Estimates for ideal, clean interfaces

crystal  functional  W_sep [J m-2]
hexagonal Nb3S4(10-10)/tetragonal In(110) interface  ML-predicted r2SCAN+rVV10  1.46